Approximate values from a learned model for possibly hypothetical materials (not calculations)

GdPt4In (F-43m), (110) surface plane | ML-r2SCAN | E_vac − EF 4.19 eV
Mg2GeO4 (magnesium orthogermanate) (Imma), C on the O site (C_O) | ML-r2SCAN with HSE06 band edges (remark: further charges may be stable) | charge-state transition level (-1/0) referenced to the VBM 3.37 eV
Ca3ZnGa4O10 (P21/m) | ML-r2SCAN | static εr 12.0
Mg3Ni9WO15 (Cmmm), vacancy on the O sublattice (V_O) | ML-DD-RSH-CAM (remark: further charges may be stable) | charge-state transition level (0/+1) referenced to the VBM 3.27 eV
BaNO3F (P21/c), (010) surface, from the bulk band edges | ML-HSE06 | VBM depth below vacuum 8.19 eV
a-As-Se-Ge (41 at.% Se and 4 at.% Ge, balance As) | ML-r2SCAN+rVV10 (remark: a learned potential made the glass) | mass density 4.49 g/cm^3
Hf3Ru (Pm-3n) | ML-r2SCAN | electron-phonon resistivity at 300 K 89 μΩ cm
CdPd6ThO4S4 (P23), (110) surface plane | ML-RPBE | E_ads(N) from RPBE 1.23 eV
CsLiZnO2 (I-4m2) | ML-r2SCAN, quasi-harmonic to first order | r2SCAN-calculated average linear thermal expansivity at room temperature 18.9 ×10⁻⁶ K⁻¹
Hf3Pd on amorphous Al2O3 | ML-r2SCAN (remark: a learned potential made the glass) | work of adhesion Wad for rigid separation 3.47 J/m^2
Ce3V2N6 (I4/mmm), (001) surface plane | ML-r2SCAN | surface energy per unit area 1.19 J/m^2
amorphous silicon strontium yttrium oxide (Si0.48Sr0.39Y0.13O1.545) | ML-r2SCAN (remark: a learned potential made the glass) | predicted electronic band gap taking tail states into account 4.35 eV
amorphous As57Ru32Y11 oxynitride with 11% N | an ML model of a learned potential | mass density 4.26 g/cm^3
FeGe on AlGaAs2(110) | ML-r2SCAN | interfacial energy per unit area (γ_int) 1.62 J/m^2
face-centered cubic platinum, isolated Ge impurity | ML-r2SCAN | solution energy referenced to the solute's elemental chemical potential -0.72 eV
TbCrBiO6 (P-1), at 300 K | ML-r2SCAN+U | isotopically pure κph 1.72 W m⁻¹ K⁻¹